Surrogate-model predictions

ML-HSE06 predicts that the first-neighbour pair formed by one La atom in place of a host Hf atom and the Mn interstitial in monoclinic HfO2 has an energy lowering upon pairing, La_Hf(-1) + Mn_i(+1) → La_Hf–Mn_i(0) of 0.58 eV.
ML-predicted HSE predicts that a complex of vanadium replacing C and Mn in an interstitial position in 4H-carborundum in P6$_3$mc has a binding energy (positive if they attract) (vanadium_C(0) + Mn_i(+1) → vanadium_C–Mn_i(+1)) of 1.22 eV.
ML-HSE06 gives a complex of the Co interstitial and O at a site normally held by N at nearest-neighbour separation in α-GaN a binding energy associated with O_N(+1) + Co_i(+2) → O_N–Co_i(+3) of -1.26 eV.
ML-predicted HSE06 gives the Br_O-F_O complex in α-Al2O3 a binding energy (positive if they attract) (Fermi level at the conduction band's bottom) of 1.43 eV.